Estimates, from a fitted model

Columns: ML-estimated refractive index; ML-estimated heat conductivity [W m⁻¹ K⁻¹]; ML-estimated formation enthalpy [eV/atom]; ML-estimated band gap E_g [eV]; ML-estimated Debye temperature [K]
K0.9Rb0.1F | 1.4 3.10 -2.94 10.24 311
Ba0.591Cd0.277Ca0.0792Sr0.0528Cl2 | 1.7 0.63 -2.48 5.77 207
Sr4Li2Sm2Sb2O13 | 1.9 1.69 -2.87 4.44 424
Y12SnO20 | 1.9 5.0 -3.76 5.53 492
K2Al2Si3H4O12 | 1.5 2.13 -2.62 7.04 489
KBa3Sr4V7Cu3O28 | 1.9 1.72 -2.65 1.98 355
Tl2Mn2(TeO4)3 | 2.0 1.91 -1.37 2.20 296
K0.98Na0.02FeS2O8 | 1.7 3.41 -1.77 2.60 392
Cs2Mn2Mo3O12 | 1.8 1.65 -2.12 2.65 235
La0.29Ce0.71O1.9 | 2.3 6.3 -3.80 3.25 432
ReH4S4N | 2.2 2.12 -0.27 2.25 201
ScLi8MnAsO8 | 1.8 2.32 -2.30 3.68 594
LaNaH2CO5 | 1.7 1.50 -2.16 6.14 384
Na2CuCl4(H2O)2 | 1.6 1.32 -1.29 2.98 268
Nb0.3Ta0.7BO4 | 2.2 13.0 -2.94 4.48 699
SrYS(BS3) | 2.3 1.56 -1.75 3.22 303
cubic perovskite rubidium strontium fluoride | 1.4 2.33 -3.67 10.25 296
S0.6Se0.4 | 2.4 1.84 0.00 2.24 158
Ca2SrP2 | 2.7 4.24 -1.33 2.23 322
FeC4F2O4 | 1.5 2.93 -1.10 4.20 258
CuH4Sr2(BrO2)2 | 1.8 1.75 -1.77 2.77 281
Mg2Zn2In2Se3S4 | 2.4 2.30 -1.05 2.70 245
K2Si4AsO10F | 1.6 1.35 -2.77 5.85 440
AgFe(SO4)2 | 1.8 2.43 -1.44 2.16 377